Surrogate-model predictions

With ML-r²SCAN, we obtain for SrMn2Pd2In2Ge2 (0 0 1) (P4mm) a surface energy of 0.96 J/m2.

With ML-r²SCAN, we obtain for YTl on amorphous HfO2 (remark: a learned potential made the glass) a unrelaxed work of separation of 2.77 J/m².

With ML-r²SCAN, we obtain for SrBiSe4 (Fmmm) a formation energy of -0.86 eV/atom.

With ML-HSE06+SOC, we obtain for Zn0.75Cd0.25Te/In0.9375Ga0.0625As0.625P0.375 on AlAs0.25Sb0.75(001) (remark: this method failed a lab check) an electron barrier from the first layer into the second of -1.24 eV.

Calculations on In0.8125Ga0.1875As/In0.75Al0.25As, strained to InAs (001) with ML-HSE06+SOC (remark: this method failed a lab check) yield an electron barrier from the first layer into the second of 0.31 eV.

Calculations on Al3Sc(111) on B2O3(01−11) (trigonal boria structure) with ML-r2SCAN+rVV10 (remark: this method failed a lab check) yield a work of separation of 0.32 J/m².

Calculations on Pr2AgN (P4/nmm) with ML-r2SCAN+rVV10 yield a bulk modulus of 81 GPa.

With ML-r²SCAN, we obtain for amorphous Si65Al23Ba12 oxynitride with 38% N (remark: a learned potential made the glass) a static dielectric constant of 8.1.

With ML-r²SCAN, we obtain for CaC2O5 (P2_1/c) a mean lattice thermal conductivity with one isotope of each element at 300 K by the Boltzmann equation in r2SCAN of 1.77 W/(m K).

With ML-r²SCAN, we obtain for Ti4C3N (Pm-3m) a mean linear thermal expansion at 300 K of 6.3 ppm/K.

With ML-r2SCAN+rVV10, we obtain for the Zr-terminated SrZrO3(010)–Hf(0001) interface (remark: this method failed a lab check) a work of separation of 2.04 J/m².

With ML-HSE06, we obtain for Cs6LiTl10Br2Cl15 (P-31c) an estimated band gap of 3.75 eV.

With ML-r2SCAN+rVV10, we obtain for W3Te4Se2 (C2/c) (temperature: 300) a mean lattice thermal conductivity with one isotope of each element at 300 K by the Boltzmann equation in r2SCAN of 18.6 W/(m K).

With ML-HSE06, we obtain for CaAgSF (P4/nmm) an electronic permittivity of 4.72.

With ML-HSE06, we obtain for Bi3In3S8 (I4/mmm) an estimated band gap of 0.00 eV.

With ML-r²SCAN, we obtain for FeCo2Si on InAs(001) an interface energy of 2.00 J/m².

Calculations on Mg8Sb8Te7Rh (Cmmm) with ML-r2SCAN+rVV10 yield a bulk modulus of 50.3 GPa.

With ML-r²SCAN, we obtain for amorphous In38Si26Te23Se13 (remark: a learned potential made the glass) a static dielectric constant of 23.0.

Calculations on PuSnTi6O16 (Cm) with ML-r²SCAN yield a shear modulus of 67 GPa.

With ML-r²SCAN, we obtain for SiSe2O8 (1 1 -4) (P-1) a surface energy of 0.33 J/m2.

Calculations on N on O's site in Ge(TeO3)2 (P21/c) with ML-r2SCAN with HSE06 band edges (remark: further charges may be stable) yield a transition level above valence band (+1/0) of 1.28 eV.

With ML-r2SCAN+rVV10, we obtain for Pm-3m ScAl3(110)/C2/c GdNbO4(010) (remark: this method failed a lab check) a work of separation of 1.18 J/m².

With ML-r2SCAN+rVV10, we obtain for P2/c Lu2WO6(100)/Pna2_1 MgGeN2(010) (remark: this method failed a lab check) a work of separation of 1.57 J/m².

Calculations on Ra2SrAl4O9 (P-1) (300 K) with ML-r²SCAN yield an isotopically pure lattice thermal conductivity of 2.28 W/(m K).